{"formula": "ordered Cs0.5Na0.5Ba2Ta3O10", "sg": "P4mm", "xc": "ML-r2SCAN+rVV10", "estimated band gap Eg [eV]": 2.2}
{"formula": "La3CeMg4AlSn2", "sg": "P4", "xc": "ML-r2SCAN meta-GGA", "estimated band gap Eg [eV]": 0.0}